Formula; Method; Unrelaxed work of separation [J/m²]
monolayer PdS2 on Mo(100); ML-r2SCAN+rVV10; 5.9
ML HfS2 supported on Rh(111); ML-r2SCAN+rVV10; 1.6